orthorhombic Pt₅Mg₃ (Cmmm) by ML-DFT-r2SCAN => elastic tensor component C13 139 GPa